ordered Sm3Al1.5Ga1.5Au [Fm-3m]
functional: ML-DFT (r2SCAN)
phonon-limited resistivity at 300 K: 168 μΩ cm

In0.5625Al0.3125Ga0.125As/AlP interface on InP(001)
functional: ML-HSE06 + SOC
remark: this method failed a lab check
hole barrier from the first layer into the second: 0.47 eV

Ce1 Te4 Tl4 [P21/c]
functional: ML-r²SCAN+rVV10
mean electron mass: 26.4 m_e

ordered Sb2Se1.5S1.5 [Pmc21], H interstitial (H_i)
functional: an ML model of the study of a defect (r²SCAN+rVV10, against HSE06's band edges)
remark: further charges may be stable
defect's formation energy in mid-gap, under the growth that favours it: 0.75 eV